Estimates from a network trained on simulations (not calculations)

We ran ML-r2SCAN+rVV10 on monoclinic KTl2CeCl8 (P2/m) and found that its hole mass is 4.8 m_e.
We ran ML-DFT (r2SCAN) on monoclinic BiWAsO6 (C2) and found that its electronic permittivity is 5.15.
When a cubic AlAs(110)/orthorhombic ZrGeTe4(010) junction, coincidence cell 2 is calculated with ML-r2SCAN+rVV10 with HSE06 band edges, the valence offset (film less substrate) is -0.69 eV.
When the (103) surface of Co4Al3Si (P4/mmm) is calculated with ML-DFT (r2SCAN), the work function is 4.68 eV.
We ran ML-DFT (r2SCAN) on monoclinic Sr2InGaO5 (P2_1/c) (remark: without LO-TO splitting) and found that its highest zone-center phonon frequency is 719 cm-1.
When P4/mbm Hf3Si2(100) on P-4m2 AlInAs2(100) [zincblende (110)] is calculated with ML-r2SCAN+rVV10 with HSE06 band edges (remark: this method failed a lab check), the electron barrier is 0.60 eV.
We ran ML-hybrid DFT (HSE06) on the (110) surface of K2PdI4 (P4/mmm) (from the bulk band edges) and found that its ionization energy is 5.15 eV.
We ran ML-DFT (r2SCAN) on cubic HfIr3B (Pm-3m) and found that its predicted band gap is 0.00 eV.
We ran ML-r2SCAN+rVV10 on the (31-3) surface of VCoSb4Mo3Os3 (Cm) and found that its work function is 4.54 eV.
We ran ML-r2SCAN+rVV10 with HSE06 band edges on monolayer PdS2/NiSi2(111) (remark: this method failed a lab check) and found that its electron barrier is 0.69 eV.
We ran ML-DFT (r2SCAN) on amorphous Ni92P8 (remark: a learned potential made the glass) and found that its formation energy is 0.01 eV/atom.
When monoclinic Ba2NbO5 (C2) is calculated with ML-DFT (r2SCAN) (remark: without LO-TO splitting), the highest zone-center phonon frequency is 884 cm-1.
When the Ni(Sc) alloy at 400 K is calculated with ML-DFT (r2SCAN), the free energy of segregation to grain boundaries is -1.00 eV.
We ran ML-r2SCAN+rVV10 on an Ag(001) coating on cubic perovskite-type KTaO3(110) (remark: this method failed a lab check) and found that its work of separation is 0.62 J/m².
When an Al atom occupying a Zn lattice site in monoclinic CaZn3O4 (Cm) (at the chemical potential limit most favorable to the defect) is calculated with ML-r2SCAN with HSE06 band edges (remark: further charges may be stable), the formation energy with Fermi level in mid gap is -1.25 eV.
When Bi3Si on an a-ZrO2 substrate is calculated with ML-DFT (r2SCAN) (remark: a learned potential made the glass; this method failed a lab check), the effective work function is 4.28 eV.
When amorphous 70BaO·30TiO2 is calculated with ML-r2SCAN with HSE06's shift (remark: a learned potential made the glass; this method failed a lab check), the predicted Tauc gap is 4.49 eV.
We ran ML-DFT (r2SCAN) on triclinic Pr2GdRe2O6F3 (P-1) and found that its hole mass is 6.1 m_e.
We ran ML-DFT (r2SCAN) on orthorhombic Li6NBr3 (Ibca) and found that its electronic permittivity is 3.28.
When Al0.8125Ga0.1875P/GaP on GaAs(001) is calculated with ML-HSE06+SOC (remark: this method failed a lab check), the electron barrier from the first layer into the second is 0.24 eV.
We ran ML-r2SCAN+U on monoclinic InVF4 (C2/c) and found that its mean electron effective mass is 13.4 m_e.
When a CuAu(101) coating on Sr-ended orthorhombic perovskite-type SrHfO3(010) is calculated with ML-r2SCAN+rVV10 with HSE06 band edges, the electron barrier is 3.04 eV.
When In0.5Ga0.5P/In0.3125Al0.6875As0.6875Sb0.3125 on GaAs(001) is calculated with ML-HSE06+SOC (remark: this method failed a lab check), the hole barrier from the first layer into the second is -0.80 eV.
When the tetragonal FePt(101)/hexagonal GaN(10-10) interface is calculated with ML-r2SCAN+rVV10 (remark: this method failed a lab check), the work of separation is 2.49 J/m².